Estimates for ideal, clean interfaces

According to ML-r2SCAN+rVV10, a HfC (100)/KNdTe2 (10-14) stack (remark: this method failed a lab check: work of separation) has a work per unit area to separate the interface into two free surfaces of 0.68 J m-2.

According to ML-r2SCAN+rVV10, Cmcm SrSn(111) on P63/mmc InGaO3(10-10) (remark: this method failed a lab check: work of separation) has a work per unit area to separate the interface into two free surfaces of 1.31 J m-2.

At the ML-r2SCAN+rVV10 level, a La2BiO2 (101)/RbHoS2 (10-11) stack (remark: this method failed a lab check: work of separation) shows a work per unit area to separate the interface into two free surfaces of 1.05 J m-2.

At the ML-r2SCAN+rVV10 level, a PtCoO2 (01-12)/TiRu (100) stack shows a work per unit area to separate the interface into two free surfaces of 4.47 J m-2.